Machine-learning estimates, not calculations

Pnma ZrPtGe(001)/Im3̄m Fe(110) interface
functional: ML-r²SCAN+rVV10
work of interfacial separation: 3.7 J/m2